Learned estimates of DFT results for real and hypothetical materials (not first-principles results):

We ran ML-DFT (r2SCAN) on rhombohedral CaLi4Sb2 [R-3m, rhombohedral] and found that its conduction-band effective mass is 0.4 m_e.
We ran ML-DFT (r2SCAN) on monoclinic HgCsF3 [P2/m, monoclinic] and found that its conduction-band effective mass is 0.5 m_e.
When trigonal RhMnLiF6 [P-31c, trigonal] is calculated with ML-DFT (r2SCAN), the conduction-band effective mass is 10 m_e.
When triclinic LiI·2H2O [P-1, triclinic] is calculated with ML-r2SCAN+rVV10, the conduction-band effective mass is 0.4 m_e.
We ran ML-DFT (r2SCAN) on rhombohedral RhBiCa3O6 [R-3c, rhombohedral] and found that its conduction-band effective mass is 2.2 m_e.
We ran ML-r2SCAN+rVV10 on monoclinic MnLi4Si2S7 [Cc, monoclinic] and found that its conduction-band effective mass is 7 m_e.
When rhombohedral Bi2CaO4 [R-3m, rhombohedral] is calculated with ML-r2SCAN+rVV10, the conduction-band effective mass is 1.0 m_e.
We ran ML-DFT (r2SCAN) on Li2InBiS4 [R-3m] and found that its conduction-band effective mass is 0.4 m_e.
We ran ML-DFT (r2SCAN) on orthorhombic Y2BaCN4 [Cmcm, orthorhombic] and found that its conduction-band effective mass is 0.6 m_e.
We ran ML-r2SCAN+U on orthorhombic WCu14BaO10 [Pban, orthorhombic] and found that its conduction-band effective mass is 1.6 m_e.
We ran ML-DFT (r2SCAN) on monoclinic MgAgBaF7 [C2, monoclinic] and found that its conduction-band effective mass is 18 m_e.
We ran ML-r2SCAN+rVV10 on cubic TaLi3S4 [P-43m, cubic] and found that its conduction-band effective mass is 1.9 m_e.
When C2H2AgN7O4 [I-4] is calculated with ML-r2SCAN+rVV10, the conduction-band effective mass is 7 m_e.
When rhombohedral NaSbO3 [R-3, rhombohedral] is calculated with ML-DFT (r2SCAN), the conduction-band effective mass is 0.4 m_e.
We ran ML-DFT (r2SCAN) on orthorhombic AlIn2N3 [Cmc2_1, orthorhombic] and found that its conduction-band effective mass is 0.17 m_e.
When Ca3Y3AgTe8 [R-3m] is calculated with ML-r2SCAN+rVV10, the conduction-band effective mass is 0.4 m_e.
We ran ML-DFT (r2SCAN) on PbUV2O9 [P21/c] and found that its conduction-band effective mass is 28 m_e.
When monoclinic HgSn2AgAsS7 [Cc, monoclinic] is calculated with ML-DFT (r2SCAN), the conduction-band effective mass is 0.5 m_e.
When tetragonal Li2KPS4 [I-42m, tetragonal] is calculated with ML-r2SCAN+rVV10, the conduction-band effective mass is 0.6 m_e.
We ran ML-r2SCAN+rVV10 on monoclinic MgHfK2O4 [P2/m, monoclinic] and found that its conduction-band effective mass is 0.8 m_e.
We ran ML-r2SCAN+rVV10 on P4H10PaSe2Br4 [P1] and found that its conduction-band effective mass is 18 m_e.
We ran ML-DFT (r2SCAN) on tetragonal Ag2SiF6 [P4_2/mnm, tetragonal] and found that its conduction-band effective mass is 0.6 m_e.
When triclinic Rb3KSi2I10O [P-1, triclinic] is calculated with ML-r2SCAN+rVV10, the conduction-band effective mass is 0.8 m_e.
We ran ML-r2SCAN+rVV10 on monoclinic C4H4Tl2O4S [P2_1/c, monoclinic] and found that its conduction-band effective mass is 1.9 m_e.
We ran ML-DFT (r2SCAN) on trigonal Ga3AlTa4Ba8O24 [P-3m1, trigonal] and found that its conduction-band effective mass is 1.4 m_e.
When orthorhombic AlIrBa2Se5 [Cmc2_1, orthorhombic] is calculated with ML-r2SCAN+rVV10, the conduction-band effective mass is 0.6 m_e.
When triclinic MnCaSiO4F [P-1, triclinic] is calculated with ML-DFT (r2SCAN), the conduction-band effective mass is 3 m_e.
We ran ML-r2SCAN+U on rhombohedral AcAlSc2O6 [R3, rhombohedral] and found that its conduction-band effective mass is 2.0 m_e.
We ran ML-r2SCAN+rVV10 on monoclinic SnNpIn2S4 [P2/m, monoclinic] and found that its conduction-band effective mass is 5 m_e.
When monoclinic Sr3Ba3Se2O12 [P2/c, monoclinic] is calculated with ML-DFT (r2SCAN), the conduction-band effective mass is 0.6 m_e.
When tetragonal GaBeLiAs2 [P-4m2, tetragonal] is calculated with ML-r2SCAN+rVV10, the conduction-band effective mass is 0.3 m_e.
We ran ML-r2SCAN+rVV10 on rhombohedral C12H16N2O4 [R-3m, rhombohedral] and found that its conduction-band effective mass is 5 m_e.